Estimated by a model fitted to DFT

Task: estimate the surrogate r2SCAN+rVV10 result for a tetragonal La2BiO2(101)/rhombohedral RbHoSe2(10-14) stack (remark: this method failed a lab check: work of separation).
Answer: work of separation 0.8 J/m²

Task: estimate the surrogate r2SCAN+rVV10 result for R-3m Pt3Te4(0001) on R32 Ga7Te10(01-12) (remark: this method failed a lab check: work of separation).
Answer: work of separation 0.4 J/m²

Q: What does surrogate r2SCAN+rVV10 give for P42/mnm IrO2(101) on P63/mmc Sr(10-10)?
A: The work of separation is 3.4 J/m².

Task: estimate the surrogate r2SCAN+rVV10 result for P63/mmc Ti(0001) on I4/mmm Bi2O2Se(112) (remark: this method failed a lab check: work of separation).
Answer: work of separation 4.6 J/m²

Q: What does surrogate r2SCAN+rVV10 give for a cubic LaCd(110)/hexagonal ruthenium(10-11) stack?
A: The work of separation is 3.5 J/m².

Task: estimate the surrogate r2SCAN+rVV10 result for a cubic lithium zinc phosphide (110)/orthorhombic lanthanum gallate (100) stack.
Answer: work of separation 1.6 J/m²

Task: estimate the surrogate r2SCAN+rVV10 result for a monoclinic Co2Al9(101)/hexagonal gallium nitride (0001)B stack (remark: this method failed a lab check: work of separation).
Answer: work of separation 3.1 J/m²

Q: What does surrogate r2SCAN+rVV10 give for hafnium oxide (100) (polar orthorhombic hafnia type) covered by tantalum(110) (remark: this method failed a lab check: a work of adhesion's change between two substrates)?
A: The work of separation is 2.5 J/m².